Estimates for ideal, clean interfaces

- PtGe₂(010) on an InAs(100) substrate: ML-estimated r2SCAN+rVV10 (remark: this method failed a lab check: work of separation) work of interfacial separation 1.02 J/m^2
- P4/mbm Hf3Si2(100) on Fd-3m C(110): ML-estimated r2SCAN+rVV10 (remark: this method failed a lab check: work of separation) work of interfacial separation 4.57 J/m^2
- TbTe(100) on a hexagonal C(0001) substrate: ML-estimated r2SCAN+rVV10 work of interfacial separation 0.17 J/m^2
- PdCu₃(111) on a PtIn₂(111) substrate: ML-estimated r2SCAN+rVV10 work of interfacial separation 2.27 J/m^2
- cubic GeTe(100) on a ZnTe(100) substrate: ML-estimated r2SCAN+rVV10 work of interfacial separation 0.62 J/m^2
- Ti₅Si₃(10-10) on a Ta(100) substrate: ML-estimated r2SCAN+rVV10 work of interfacial separation 4.21 J/m^2
- CuAlTe₂(001) on a BaSnO₃(100) substrate: ML-estimated r2SCAN+rVV10 work of interfacial separation 0.59 J/m^2
- YGe₃(001) on a KHoS₂(0001) substrate: ML-estimated r2SCAN+rVV10 (remark: this method failed a lab check: work of separation) work of interfacial separation 0.29 J/m^2